Surrogate-model predictions

ML-estimated HSE06 run on monoclinic HfO2 in P21/c, Be_Hf-Cu_i pair finished: association energy for Be_Hf(-2) + Cu_i(+1) → Be_Hf–Cu_i(-1) = 1.85 eV